Surrogate-model predictions

compound  system  functional  defect-pair binding energy for F_O(-1) + In_Hf(-1) → F_O–In_Hf(-2) [eV]
polar orthorhombic HfO2  F on O's site next to In on Hf's site  ML-estimated HSE06  0.71